Surrogate-model predictions

ErMg(110)/tetragonal BaTiO₃(100) stack
functional: ML-predicted r2SCAN+rVV10
remark: this method failed a lab check: work of separation
work of separation: 2.6 J m⁻²

ZnCO₃(101̄4)/AlF₃(011̄2) stack
functional: ML-predicted r2SCAN+rVV10
work of separation: 0.79 J m⁻²

K(110)/InF₃(011̄2) stack
functional: ML-predicted r2SCAN+rVV10
remark: this method failed a lab check: work of separation
work of separation: 2.02 J m⁻²

CsCl(110)/ferroelectric orthorhombic HfO₂(110) stack
functional: ML-predicted r2SCAN+rVV10
work of separation: 0.66 J m⁻²

LiGa(111)/KDyS₂(101̄1) stack
functional: ML-predicted r2SCAN+rVV10
remark: this method failed a lab check: work of separation
work of separation: 0.8 J m⁻²

Fm-3m NaI(100) on Pnnm CaCl2(100)
functional: ML-predicted r2SCAN+rVV10
work of separation: 0.17 J m⁻²

Mo(110) bonded to LiGaO₂(100)
functional: ML-predicted r2SCAN+rVV10
remark: this method failed a lab check: a work of adhesion's change between two substrates
work of separation: 2.64 J m⁻²

P63/mmc Ti2GaC(0001) on Fm-3m K2S(111)
functional: ML-predicted r2SCAN+rVV10
remark: this method failed a lab check: work of separation
work of separation: 0.42 J m⁻²

NdHg(110)/Zr₃AlN(010) stack
functional: ML-predicted r2SCAN+rVV10
work of separation: 2.67 J m⁻²

YSe(100)/HgF₂(110) stack
functional: ML-predicted r2SCAN+rVV10
remark: this method failed a lab check: work of separation
work of separation: 4.77 J m⁻²

trigonal Pr₂O₃(011̄1)/ThO₂(110) stack
functional: ML-predicted r2SCAN+rVV10
work of separation: 1.27 J m⁻²

Pt(111) bonded to CaWO₄(001)
functional: ML-predicted r2SCAN+rVV10
remark: this method failed a lab check: a work of adhesion's change between two substrates
work of separation: 0.59 J m⁻²

RbLuS₂(101̄4)/rhombohedral BaTiO₃(112̄0) stack
functional: ML-predicted r2SCAN+rVV10
work of separation: 0.98 J m⁻²

hexagonal CdS(112̄0)/BeTe(110) stack
functional: ML-predicted r2SCAN+rVV10
work of separation: 0.39 J m⁻²

VB₂(101̄2)/CaMg₂As₂(101̄1) stack
functional: ML-predicted r2SCAN+rVV10
remark: this method failed a lab check: work of separation
work of separation: 1.65 J m⁻²

PdGe(011)/V₃B₄(001) stack
functional: ML-predicted r2SCAN+rVV10
work of separation: 2.96 J m⁻²

TiSi₂(001) [Cmcm]/RbO(011) stack
functional: ML-predicted r2SCAN+rVV10
remark: this method failed a lab check: work of separation
work of separation: 0.39 J m⁻²

ZrGe₂(010)/BaAg₅(101̄0) stack
functional: ML-predicted r2SCAN+rVV10
work of separation: 1.76 J m⁻²

Pb(001) on LaInO3(001) (orthorhombic perovskite structure)
functional: ML-predicted r2SCAN+rVV10
remark: this method failed a lab check: a work of adhesion's change between two substrates
work of separation: 0.6 J m⁻²

Nb₂AlC(0001)/BiAlO₃(112̄0) stack
functional: ML-predicted r2SCAN+rVV10
remark: this method failed a lab check: work of separation
work of separation: 3.95 J m⁻²

P6/mmm YbSi2(11-21) on Pm-3m TiIr3(110)
functional: ML-predicted r2SCAN+rVV10
work of separation: 4.83 J m⁻²

Pnnm PtGe2(110) on P4/nmm CaHI(001)
functional: ML-predicted r2SCAN+rVV10
remark: this method failed a lab check: work of separation
work of separation: 0.21 J m⁻²

Al(111) bonded to YSi(111)
functional: ML-predicted r2SCAN+rVV10
remark: this method has passed no lab check, and failed one on pairs that react
work of separation: 1.74 J m⁻²

Cmcm SrSn(001) on P-3m1 Nd2O2Se(01-11)
functional: ML-predicted r2SCAN+rVV10
remark: this method failed a lab check: work of separation
work of separation: 0.62 J m⁻²